Estimates, from a fitted model

# ML-estimated a lattice parameter [Å]; ML-estimated enthalpy of formation ΔH_f [eV/atom]
cubic GaP0.21Sb0.79 (F-43m, no. 216): 6.248 -0.27
rhombohedral As4SrO11 (R3, no. 146): 8.81 -1.8
cubic Ti1.108Fe0.9776Co0.2444Sb (F-43m, no. 216): 6.51 -0.49
trigonal Ca3MgNb2O9 (P-3m1, no. 164): 5.373 -3.2
cubic HfAl2Sn (Fm-3m, no. 225): 4.203 -0.38
rhombohedral Gd3Mg2Sb3O14 (R-3m, no. 166): 8.29 -2.8
Ca3Sn0.5Ga0.5N0.89 (Pm-3m): 5.410 -0.9
LiHoPb (P-6m2): 5.505 -0.62
hexagonal Ba6Tm2Eu4O17 (P63/mmc, no. 194): 5.892 -3.3
cubic PrBe2 (Fd-3m, no. 227): 6.85 -0.05
trigonal Zn4Br6O19 (P3, no. 143): 6.51 -0.42
Gd0.6Er0.4VO4 (I41/amd): 7.16 -3.2
LuBi3Pb2O8 (Pn-3m): 8.73 -1.7
cubic O7Cr2Yb2 (Fd-3m, no. 227): 9.53 -2.9
Ta0.48Ti0.44V0.08C0.95O0.05 (Fm-3m): 4.738 -0.9
tetragonal SrMnN2 (I4/mmm, no. 139): 4.429 -0.77
KTlS2 (R-3m): 6.77 -0.77
rhombohedral K2NaGaF6 (R-3m, no. 166): 7.06 -3.1
hexagonal DyAgPb (P63mc, no. 186): 4.791 -0.46
hexagonal Hf6Bi2Os (P-62m, no. 189): 7.68 -0.46
cubic Nd3CN (Pm-3m, no. 221): 4.536 -0.9
tetragonal NaAs4F13 (I4/m, no. 87): 10.25 -2.3
cubic (NH4)2Ni2(SeO4)3 (P213, no. 198): 8.78 -0.9
B3Hg0.5Si0.99Ge0.01S7 (P63): 9.63 -0.60
KNi(RuO4)2 (P-3m1): 5.508 -1.1
tetragonal Tl(ISe)2 (I4/mmm, no. 139): 8.21 -0.23
hexagonal Sr9In38 (P63/mmc, no. 194): 4.939 -0.33
tetragonal K0.6Na0.4N3 (I4/mcm, no. 140): 6.007 0.02
tetragonal Nb4Co0.8Rh0.2P (P4/mcc, no. 124): 6.73 -0.49
cubic Cu2RuO4 (Fd-3m, no. 227): 8.79 -0.9
cubic CsNa2P (Fm-3m, no. 225): 7.89 -0.43
cubic Sc2ZnSe2.26S1.74 (Fd-3m, no. 227): 10.49 -1.7